Estimates for ideal, clean interfaces

formula; theory; remark; W_sep [J m⁻²]
digallium pentatelluride (100)/manganese telluride (0001) stack; ML-estimated r2SCAN+rVV10; -; 0.6
aluminum (001)/PdCoO2 (01−12) (delafossite type); ML-estimated r2SCAN+rVV10; this method has passed no lab check, and failed one on pairs that react; 2.81
silver (100)/LaMg2 (100) stack; ML-estimated r2SCAN+rVV10; -; 1.83
InGaAs2 (100) [zincblende (110)]/RbTmO2 (10-14) stack; ML-estimated r2SCAN+rVV10; -; 0.59
TmMg (100)/barium hydride (100) stack; ML-estimated r2SCAN+rVV10; this method failed a lab check: work of separation; 1.32
palladium diarsenide (100)/cobalt aluminide (110) stack; ML-estimated r2SCAN+rVV10; -; 2.37
magnesium silicon nitride (010)/distrontium silicide (001) stack; ML-estimated r2SCAN+rVV10; -; 1.12
iridium oxide (110)/Sb2Te (0001) stack; ML-estimated r2SCAN+rVV10; -; 1.29
AuZn (110)/magnesium (10-10) stack; ML-estimated r2SCAN+rVV10; -; 2.06
Pnma GeS(100) on I4/mmm RbAgO(110); ML-estimated r2SCAN+rVV10; -; 0.39
C2/m Nb2Se(100) on P42/m PdS(110); ML-estimated r2SCAN+rVV10; this method failed a lab check: work of separation; 2.25
CaZn2As2 (10-11)/AlGaAs2 (001) [zincblende (100)] stack; ML-estimated r2SCAN+rVV10; -; 0.83